Surrogate-model predictions

When Fd-3m ScNi2(111) on Pnma BiF3(100) is calculated with surrogate r2SCAN+rVV10 (remark: this method failed a lab check: work of separation), the separation work is 3.41 J/m^2.

We ran surrogate r2SCAN+rVV10 on AgCl(100) deposited on In4Sn3O12(001) and found that its separation work is 0.92 J/m^2.

When YbHg(110) deposited on LaGa2(10-12) is calculated with surrogate r2SCAN+rVV10, the separation work is 1.86 J/m^2.

We ran surrogate r2SCAN+rVV10 on TaN(10-10) (P-62m) deposited on Ba3As2O8(0001) (remark: this method failed a lab check: work of separation) and found that its separation work is 2.08 J/m^2.

We ran surrogate r2SCAN+rVV10 on Er2O2Se(01-11) deposited on CaMoO4(001) and found that its separation work is 0.73 J/m^2.

We ran surrogate r2SCAN+rVV10 on ZrB12(100) deposited on NaRhO2(0001) (remark: this method failed a lab check: work of separation) and found that its separation work is 1.13 J/m^2.

When Sb2Te(0001) deposited on MgI2(0001) is calculated with surrogate r2SCAN+rVV10 (remark: this method failed a lab check: work of separation), the separation work is 0.21 J/m^2.

We ran surrogate r2SCAN+rVV10 on TbMg(110) deposited on LaMg2(110) and found that its separation work is 1.49 J/m^2.

When As2Se3(010) deposited on Cu2CdSiTe4(110) is calculated with surrogate r2SCAN+rVV10, the separation work is 0.38 J/m^2.

We ran surrogate r2SCAN+rVV10 on F-43m CuI(110) on F-43m BeS(110) and found that its separation work is 0.2 J/m^2.

We ran surrogate r2SCAN+rVV10 on CaTi2O4(001) deposited on NiB(010) and found that its separation work is 1.89 J/m^2.

We ran surrogate r2SCAN+rVV10 on P63/mmc Ru(0001) on Pm-3n Mo3Si(110) and found that its separation work is 5.14 J/m^2.

We ran surrogate r2SCAN+rVV10 on Ni3Si(100) deposited on TiSi2(001) (Fddd) and found that its separation work is 5.13 J/m^2.

When TaRu(111) deposited on Hf5Ge3(10-10) is calculated with surrogate r2SCAN+rVV10, the separation work is 4.47 J/m^2.

We ran surrogate r2SCAN+rVV10 on P63/mmc Co(10-10) on P-6m2 TaN(10-10) and found that its separation work is 2.71 J/m^2.

We ran surrogate r2SCAN+rVV10 on PdSi(011) deposited on Ag3PSe4(110) (remark: this method failed a lab check: work of separation) and found that its separation work is 1.14 J/m^2.